Surrogate-model predictions

ML-predicted r2SCAN+rVV10 predicts that P3221 SiO2(01-11) on F-43m LiZnN(110) has a work of separation of 1.43 J/m².
ML-predicted r2SCAN+rVV10 predicts that a palladium(100)/digallium pentatelluride (100) stack (remark: this method failed a lab check: work of separation) has a work of separation of 2.49 J/m².
ML-predicted r2SCAN+rVV10 gives P6/mmm NbAu2(11-20) on Cmcm CrB(021) a work of separation of 4.39 J/m².
ML-predicted r2SCAN+rVV10 gives P-6m2 NbN(10-10) on R-3 Ba2BiSbO6(11-20) (remark: this method failed a lab check: work of separation) a work of separation of 1 J/m².
ML-predicted r2SCAN+rVV10 gives a praseodymium dihydride (110)/AlInN₂(010) [wurtzite (10-10)] stack (remark: this method failed a lab check: work of separation) a work of separation of 2.2 J/m².
ML-predicted r2SCAN+rVV10 gives a dimolybdenum boride (001)/beryllium telluride (100) stack (remark: this method failed a lab check: work of separation) a work of separation of 2.71 J/m².
ML-predicted r2SCAN+rVV10 gives Nb(110) on B-ended HfB2(0001) (aluminium diboride structure) (remark: this method has passed no lab check, and failed one on pairs that react) a work of separation of 6.88 J/m².
ML-predicted r2SCAN+rVV10 gives Fm-3m Pt(110) on P63/mmc Pt2B(0001) a work of separation of 3.69 J/m².
ML-predicted r2SCAN+rVV10 gives a ScNi₂(111)/gold(111) stack a work of separation of 3.48 J/m².
ML-predicted r2SCAN+rVV10 predicts that a chromium dioxide (100)/molybdenum phosphide (101̄0) stack has a work of separation of 1.96 J/m².
ML-predicted r2SCAN+rVV10 gives an aluminum carbide (0001)/Cs₂PtC₂(101̄0) stack a work of separation of 0.38 J/m².
ML-predicted r2SCAN+rVV10 gives a sodium oxide (110)/magnesium antimonide (0001) stack a work of separation of 1.58 J/m².
ML-predicted r2SCAN+rVV10 gives an yttrium hexaboride (111)/sodium(111) stack a work of separation of 0.92 J/m².
ML-predicted r2SCAN+rVV10 gives P63/mmc Zr(10-10) on Pmn21 Cu2HgSiS4(110) (remark: this method failed a lab check: work of separation) a work of separation of 2.71 J/m².
ML-predicted r2SCAN+rVV10 predicts that P42/mnm ZnF2(100) on R-3m AgScO2(0001) has a work of separation of 0.47 J/m².
ML-predicted r2SCAN+rVV10 predicts that Im-3m Fe(110) on I4/mcm Ni2B(110) has a work of separation of 4.41 J/m².
ML-predicted r2SCAN+rVV10 gives a LaPb₃(100)/Zr₅Te₆(112̄0) stack a work of separation of 1.55 J/m².
ML-predicted r2SCAN+rVV10 gives a nickel nitride (0001)/cadmium diarsenide (100) stack (remark: this method failed a lab check: work of separation) a work of separation of 2.39 J/m².
ML-predicted r2SCAN+rVV10 predicts that a barium trisulfide (100)/RbLuSe₂(0001) stack has a work of separation of 0.5 J/m².
ML-predicted r2SCAN+rVV10 predicts that a lead iodide (0001)/ditellurium pentoxide (001) stack has a work of separation of 0.17 J/m².
ML-predicted r2SCAN+rVV10 predicts that CuAu(101) bonded to rock salt-type hafnium nitride (001) (remark: this method has passed no lab check, and failed one on pairs that react) has a work of separation of 2.74 J/m².
ML-predicted r2SCAN+rVV10 gives a tantalum(110)/Nb₄O₅(100) stack a work of separation of 4.45 J/m².
ML-predicted r2SCAN+rVV10 gives a bcc tungsten(111)/AgScSe₂(0001) stack (remark: this method failed a lab check: work of separation) a work of separation of 2.14 J/m².
ML-predicted r2SCAN+rVV10 predicts that a VRh₃(100)/tantalum(V) nitride (001) stack (remark: this method failed a lab check: work of separation) has a work of separation of 3.25 J/m².